Estimates, from a fitted model

# ML-estimated electron affinity χ [eV]; ML-estimated elastic modulus E [GPa]; ML-estimated Debye temperature [K]
thallium(III) selenide (Tl2Se3), 4.07 23.7 125
fluorine (F), 4.35 8.9 157
KZr2Cl9, 3.66 17.9 172
Li5S6C6 (space group C2/m, No. 12), 3.12 26.3 297
CsAg, 1.68 12.0 94.6
SrAg2SnS4, 4.27 41.0 196
AlCN2, 2.75 190 707
Ir0.5Sr0.5S1.92, 3.65 79 258
H6PtCCl3N, 3.74 16.5 201
Cs3LaAg3Cl9, 2.07 22.6 152
K4Hg3F10, 3.47 35.1 214
SnH5CN2F3, 2.62 19.4 238
CsN2Sb, 1.90 45.4 201
LiF0.95Cl0.05, -1.58 106 669
Te2CO7, 4.31 50 262
CsSr5AgSn3, 1.64 36.5 179
CeHgGeN3, 3.63 158 344
CH6NSiBr3, 2.39 12.3 181
Ag2PbSeS, 3.76 43.6 157
Zn9As2P4, 3.62 89 310
CsZnP0.92As0.08O4, 1.38 48.0 281
ZnHf6N10H8S2, 3.01 132 361
Cs2Li3Ce4Br17, 3.20 22.6 148
tellurium disulfide (TeS2), 4.24 30.1 177